strontium scandate (SrSc2O4) (Fd-3m, No. 227), (310) surface plane | ML-r²SCAN | ionization potential 4.45 eV
interface between Ni(111) and MoB(110) | ML-r²SCAN+rVV10 (remark: this method failed a lab check) | interfacial work of separation 4.26 J/m²